Co4Ge3 (Im-3m) by ML-r2SCAN => magnitude of the spin polarisation of the Fermi-level density of states 14 %
ZrNiPt₂ (P4/mmm) by ML-r2SCAN => small-sphere absorption in water over the 700–1350 nm range 1.5 μm²/μm³
Tb2Zn2Ga3 (Cmcm) by ML-r2SCAN => SOC-corrected formation energy -0.6 eV atom⁻¹
Sr₁₃Ta₂Pt₃O₂₄ (Fmmm), neutral missing O atom, O-rich by ML-r2SCAN => change in total magnetic moment 0.0 μB
Tm₄Ga₃Ge₆Bi₃Te₂₁ (Ama2) by ML-r2SCAN+rVV10 and r2SCAN => position of the strongest infrared absorption band 117 cm^-1
FrCu₇W₂O₁₀ (Immm) by ML-r2SCAN+U => estimated min. direct gap 1.6 eV
LaMg₆Ni₂Ge₃ (Cmmm) by ML-r2SCAN+rVV10 => modulus of elasticity 117 GPa
TlInFeCl₆ (P312) by ML-r2SCAN+U+rVV10 => electron effective mass in the ab plane 19 m_e
TiTa2S6 (Amm2) by ML-r2SCAN+rVV10 => dip reflectance 25 %
Ag3Au(CN)6 (P-31m) by ML-r2SCAN => vibrational free energy at 200 K 68 meV per atom
Sc₂AlTe₃O₁₂F₃ (P-1) by ML-HSE06 => estimated band-gap energy (incl. SOC) 4.3 eV
Bi₄MnOS₆ (P6₃mc) by ML-HSE06 => below-gap reflectance 0.28